Estimates, from a fitted model

# ML-estimated band gap [electronvolts]; ML-estimated shear modulus [GPa]; ML-estimated bulk modulus K [GPa]; ML-estimated highest phonon frequency [THz]; ML-estimated thermal conductivity k [W m⁻¹ K⁻¹]
GaAs0.89Bi0.11 = 0.76 42 73 8.1 7.8
ZrNiN2 = 1.18 120 200 20 13.1
Rb2Al2O(AsO4)2 = 5.45 25 41 30 2.21
CuIr(OH)$_6$ (Pnnn, No. 48) = 2.19 24 54 91 2.48
La2CdSnSe6 = 1.25 24 58 6.7 0.71
CdIn$_2$Te$_{3.4}$Ti$_{0.6}$ = 0.47 16 31 6.7 0.57
Ga$_2$CoS$_4$ = 1.91 24 43 13 4.81
Cs$_2$Sn$_2$Br$_{2.7}$Cl$_{0.3}$I$_3$ = 1.52 7.4 15 4.0 0.328